Learned estimates of DFT results (not first-principles results):

At the ML-DFT (r2SCAN) level, tetragonal Ge2 Hf1 Ni2 (I4/mmm, no. 139) shows an imaginary part of the interband dielectric function at 2 eV of 14.1.
At the ML-DFT (r2SCAN) level, orthorhombic In1 Ir1 Mg2 Pt2 Y3 (Amm2, no. 38) shows an imaginary part of the interband dielectric function at 2 eV of 13.1.
According to ML-DFT (r2SCAN), tetragonal Ag1 Cl2 Zr2 (P4/mbm, no. 127) has an imaginary part of the interband dielectric function at 2 eV of 13.7.
According to ML-DFT (r2SCAN), cubic Dy1 Hg1 (Pm-3m, no. 221) has an imaginary part of the interband dielectric function at 2 eV of 17.4.